Machine-learning estimates, not calculations

## 4H-silicon carbide (P63mc), defect pair of a chlorine interstitial defect and yttrium on the carbon site
ML-predicted HSE06 hybrid DFT results
Eb (Y_C^0 + Cl_i^+ -> (Y_C–Cl_i)^+, > 0 is attractive): 1.2 eV